Task: estimate the ML-r²SCAN result for Sc2RuPt intermetallic (space group P4/mmm, #123).
Answer: absorptive part of the interband relative permittivity at 0.75 eV 59

Task: estimate the ML-r²SCAN result for ScPd5Ga2 intermetallic (space group I4/mmm, #139).
Answer: absorptive part of the interband relative permittivity at 0.75 eV 33.8

Task: estimate the ML-r²SCAN result for Sc14MnCo8Ge7Pd2 (space group P21, #4).
Answer: absorptive part of the interband relative permittivity at 0.75 eV 30.5

Q: What does ML-r²SCAN give for Ca5PPb2C (space group Pmmm)?
A: The absorptive part of the interband relative permittivity at 0.75 eV is 6.0.

Task: estimate the ML-r²SCAN result for VFe4Co3CuNi2 (space group Amm2).
Answer: absorptive part of the interband relative permittivity at 0.75 eV 52

Q: What does ML-r²SCAN give for NbWCo2 intermetallic (space group P4/mmm, #123)?
A: The absorptive part of the interband relative permittivity at 0.75 eV is 42.4.

Q: What does ML-r²SCAN give for ScMo5C4 (scandium molybdenum carbide) (space group C2/m, #12)?
A: The absorptive part of the interband relative permittivity at 0.75 eV is 44.7.

Q: What does ML-r²SCAN give for chromium metal (space group I4/mmm, #139)?
A: The absorptive part of the interband relative permittivity at 0.75 eV is 19.6.